| Compound | Symmetry | Functional | Remark | Result |
|---|---|---|---|---|
| Y8Al3GaCu16Si12 | P-42m | ML-r2SCAN meta-GGA | - | root-mean-square Fermi velocity 6.27 ×10⁵ m/s |
| Sb(0001) on B-ended Mo2B(001) (CuAl2 structure) | - | ML-r2SCAN+rVV10 | this method failed a lab check | wetting angle θ 0 deg |